Learned estimates of DFT results for known or invented materials.

ML-r2SCAN with HSE06's shift predicts that non-crystalline Al2O3-CaO-SiO2 (molar ratio 35.1:45.9:18.9) (remark: a learned potential made the glass; this method failed a lab check) has a refractive index at 633 nm of 1.661.